IrPtTi2 in Cmcm was studied in ML-r²SCAN, where its interband ε2 averaged over 800–2500 nm equals 32.6.

Au5CaPd6 in Immm was studied in ML-r²SCAN, where its interband ε2 averaged over 800–2500 nm equals 30.9.

Within ML-r²SCAN, Hf2Mn3CrIn15Ni3 in Pmma is found to have an interband ε2 averaged over 800–2500 nm of 48.7.

Within ML-r²SCAN, As3Au3Pd23Sc3 in P4/mmm is found to have an interband ε2 averaged over 800–2500 nm of 44.4.

Within ML-r²SCAN, GaI2Ta7Zn14 in Fd-3m is found to have an interband ε2 averaged over 800–2500 nm of 34.6.

Within ML-r²SCAN, Ba2Cd6Sn3 in P63/mmc is found to have an interband ε2 averaged over 800–2500 nm of 27.0.

Within ML-r²SCAN, AgCu3Pd2 in P4/mmm is found to have an interband ε2 averaged over 800–2500 nm of 27.9.

Mo3Zn3C in Fd-3m was studied in ML-r²SCAN, where its interband ε2 averaged over 800–2500 nm equals 43.2.

Nb3PdS8 in C2/m was studied in ML-r²SCAN+rVV10, where its interband ε2 averaged over 800–2500 nm equals 12.9.

Al2Au2Ti5 in Cmce was studied in ML-r²SCAN, where its interband ε2 averaged over 800–2500 nm equals 42.9.

ScCuNi4 in F-43m was studied in ML-r²SCAN, where its interband ε2 averaged over 800–2500 nm equals 56.8.

NiPt2V in R3m was studied in ML-r²SCAN, where its interband ε2 averaged over 800–2500 nm equals 60.6.